Estimates for ideal, clean interfaces

ML-predicted r2SCAN+rVV10 gives P21/c Pd7Se2(001) on P21/m ZrS3(001) (remark: this method failed a lab check: work of separation) an ideal work of separation (W_sep) of 0.71 J/m².
ML-predicted r2SCAN+rVV10 predicts that a tetragonal Sn(100)/orthorhombic BiNbO4(010) stack (remark: this method failed a lab check: work of separation) has an ideal work of separation (W_sep) of 0.33 J/m².